Approximate values from a learned model

With ML-r2SCAN+rVV10 and r2SCAN, we obtain for P2S7 (space group P-1) a combined IR intensity of all vibrational modes of 2733 km/mol.

With ML-r²SCAN, we obtain for cubic Cr4GeSe8 (space group F-43m, no. 216) an E of 69 GPa.

Calculations on triclinic Sn4Li3Ge2SbSe16 (space group P-1, no. 2) with ML-r2SCAN+rVV10 yield an energy distance from the lowest conduction band to the next of 0.20 eV.

Calculations on triclinic AlInZnTeS3 (space group P1, no. 1) with ML-r2SCAN+rVV10 and r2SCAN yield a polaron binding energy for holes of 41 meV.

Calculations on Li3Ta4AgMo4O24 (space group I222) with ML-r2SCAN with spin–orbit coupling yield a valence-band spin-splitting energy of 6.66 meV.

Calculations on hexagonal ZnBe2O3 (space group P6_3/m, no. 176) with ML-r²SCAN yield an energy distance from the lowest conduction band to the next of 1.82 eV.

With ML-r²SCAN, we obtain for orthorhombic Ga2IrCa6 (space group Amm2, no. 38) a vF,rms of 3.13 ×10⁵ m/s.

Calculations on a zinc-on-scandium antisite defect (Zn_Sc) in Sc2ZnS4 thiospinel with ML-r2SCAN with HSE06 band edges (remark: further charges may be stable) yield a transition level ε(−/0) measured down from the CBM of 1.37 eV.

With ML-r²SCAN, we obtain for orthorhombic CuLaCaSi3 (space group Fmmm, no. 69) a V/N of 20.6 A^3/atom.

Calculations on triclinic Bi2Y2K3AsSe10 (space group P-1, no. 2) with ML-r2SCAN shifted to the HSE06 gap with spin–orbit coupling yield an optical birefringence at 589 nm of 0.67.

With ML-r²SCAN, we obtain for orthorhombic Cd2Ti3Sc7N6 (space group Fmmm, no. 69) an interband ε2 at 5 eV of 7.19.

With ML-r²SCAN, we obtain for FeNd2Cu (space group Pmmm) a solar absorptivity of the opaque material of 41.0 %.

With ML-r²SCAN, we obtain for hexagonal Ag4Co7Pr23 (space group P6_3mc, no. 186) a V/N of 28.2 A^3/atom.

With ML-DD-r2SCANH with spin-orbit coupling, we obtain for Rb3Ta2NbO9 (space group Cc) an excess of the smallest direct bandgap over the fundamental bandgap at the DD-r2SCANH level of 0.182 eV.

With ML-r²SCAN, we obtain for orthorhombic Ho2InO4 (space group Cmcm, no. 63) (remark: 4f levels left out) a predicted change in the smallest direct energy gap per unit volumetric strain of -1.33 eV.

Calculations on CsPbBr2Cl (space group Cmcm) with ML-r2SCAN shifted to the HSE06 gap with spin–orbit coupling yield a photovoltaic efficiency limit of a 0.5 μm film from direct optical transitions of 2.7 %.